At the ML-r2SCAN+D3 level, amorphous Ga28Sb19Se35Te18 (remark: a learned potential made the glass) shows a formation energy per atom (ΔEf) of -0.35 eV/atom.
According to ML-DFT-r2SCAN, amorphous Se41La33Sc26 oxynitride with 39% N (remark: a learned potential made the glass) has a formation energy per atom (ΔEf) of -2.17 eV/atom.